{"formula": "In2Ti5B4", "sg": "P3m1", "xc": "ML-r²SCAN", "interband ε2 (1.5 eV)": 21}
{"formula": "Co2NiZr", "sg": "P4/mmm", "xc": "ML-r²SCAN", "interband ε2 (1.5 eV)": 25}
{"formula": "ZnPd9Bi2", "sg": "P4/mmm", "xc": "ML-r²SCAN", "interband ε2 (1.5 eV)": 46}
{"formula": "Zn9In3Pd4Pt12Au16", "sg": "R3m", "xc": "ML-r²SCAN", "interband ε2 (1.5 eV)": 19}
{"formula": "YAl2", "sg": "Cmcm", "xc": "ML-r²SCAN", "interband ε2 (1.5 eV)": 26}
{"formula": "Au2Zn13Sc2La5", "sg": "P4mm", "xc": "ML-r²SCAN", "interband ε2 (1.5 eV)": 28}
{"formula": "YPtCuZn", "sg": "F-43m", "xc": "ML-r²SCAN", "interband ε2 (1.5 eV)": 11}
{"formula": "Ba5Mg4Bi", "sg": "P4/mmm", "xc": "ML-r²SCAN", "interband ε2 (1.5 eV)": 11}
{"formula": "AgPd2Ru7W2", "sg": "P-6m2", "xc": "ML-r²SCAN", "interband ε2 (1.5 eV)": 50}
{"formula": "Ba2CaMg2Ir4Au30", "sg": "Fmmm", "xc": "ML-r²SCAN", "interband ε2 (1.5 eV)": 27}
{"formula": "RuY4S3", "sg": "Cmmm", "xc": "ML-r2SCAN+rVV10", "interband ε2 (1.5 eV)": 7}
{"formula": "Cu12Pd3Fe", "sg": "P4/mmm", "xc": "ML-r²SCAN", "interband ε2 (1.5 eV)": 23}
{"formula": "Ge2IrZnP", "sg": "R-3", "xc": "ML-r2SCAN+rVV10", "interband ε2 (1.5 eV)": 18}
{"formula": "HfAsS", "sg": "R-3", "xc": "ML-r²SCAN", "interband ε2 (1.5 eV)": 10}
{"formula": "Pd5GeBi", "sg": "R-3m", "xc": "ML-r²SCAN", "interband ε2 (1.5 eV)": 25}
{"formula": "Rh16Pt8FeZn4", "sg": "P-3m1", "xc": "ML-r²SCAN", "interband ε2 (1.5 eV)": 41}
{"formula": "ZnIrNi2B", "sg": "P4/mmm", "xc": "ML-r²SCAN", "interband ε2 (1.5 eV)": 35}
{"formula": "Pt2CuLa", "sg": "Pmmn", "xc": "ML-r²SCAN", "interband ε2 (1.5 eV)": 24}
{"formula": "InRu5Hf2B2", "sg": "P4/mbm", "xc": "ML-r²SCAN", "interband ε2 (1.5 eV)": 16}
{"formula": "CaHfGe2", "sg": "Pmmn", "xc": "ML-r²SCAN", "interband ε2 (1.5 eV)": 16}
{"formula": "ZnCu4Yb", "sg": "F-43m", "xc": "ML-r²SCAN", "interband ε2 (1.5 eV)": 17}
{"formula": "IrCr4Zr5", "sg": "P4/mmm", "xc": "ML-r²SCAN", "interband ε2 (1.5 eV)": 26}
{"formula": "ZnCo2Gd3", "sg": "P4/mmm", "xc": "ML-r²SCAN", "interband ε2 (1.5 eV)": 17}
{"formula": "Zr2N2Po", "sg": "P-4m2", "xc": "ML-r²SCAN", "interband ε2 (1.5 eV)": 4.0}